CrO6P3 (Cmcm, orthorhombic); ML-r2SCAN; universal anisotropic index: 9
AgAu2CaSn2 (P-3m1, trigonal); ML-r2SCAN; universal anisotropic index: 2.3
La2CuAuN (P4/mmm); ML-r2SCAN; universal anisotropic index: 0.5
IrLa4Ni (C2/m, monoclinic); ML-r2SCAN; universal anisotropic index: 1.9
ZnIn2Te2O2 (C2); ML-r2SCAN+rVV10; universal anisotropic index: 1.3
La4Mg19Pt2Y3Zn2 (P4/mmm, tetragonal); ML-r2SCAN; universal anisotropic index: 1.3
Mn2Pd2PtY6 (Imma, orthorhombic); ML-r2SCAN; universal anisotropic index: 0.14
Ag2InMg3 (P4/mmm, tetragonal); ML-r2SCAN; universal anisotropic index: 4
GaMnNb12RuV (P3m1, trigonal); ML-r2SCAN; universal anisotropic index: 0.24
Al2Ni5Pd (P4/mmm, tetragonal); ML-r2SCAN; universal anisotropic index: 1.1
Cu2Ga4Y3 (C2/m, monoclinic); ML-r2SCAN; universal anisotropic index: 0.3
Al4Au2SrZn6 (Pm-3n, cubic); ML-r2SCAN; universal anisotropic index: 0.19
CePu2Cu2As2S10 (Imma); ML-r2SCAN; universal anisotropic index: 0.3
Pt3Y (Pmmn, orthorhombic); ML-r2SCAN; universal anisotropic index: 0.3
Al6Mn6NbSi8 (I4/mmm, tetragonal); ML-r2SCAN; universal anisotropic index: 0.08
CdCuF14Ge2Li (I222, orthorhombic); ML-r2SCAN; universal anisotropic index: 1.1